Formula	Symmetry	Method	Spacing of the two lowest conduction bands in the spin channel of the CBM [eV]
CdRuF6	R-3	ML-r²SCAN	0.00
monoclinic strontium yttrium ruthenate (Sr2YRuO6)	C2/m, no. 12	ML-r²SCAN	0.51
rhombohedral Na4Ce3LaS8	R-3m, no. 166	ML-r²SCAN	0.01
monoclinic K4U3Mn4O17	Cm, no. 8	ML-r2SCAN+U	0.08
triclinic NiAu2ZrO4	P-1, no. 2	ML-r2SCAN+U	0.28
orthorhombic SrTi2IrO8	Cmmm, no. 65	ML-r²SCAN	0.11
TlCuYbCl6	C2	ML-r2SCAN+rVV10	2.85
RbCrSnO4	Pm	ML-r2SCAN+U	0.62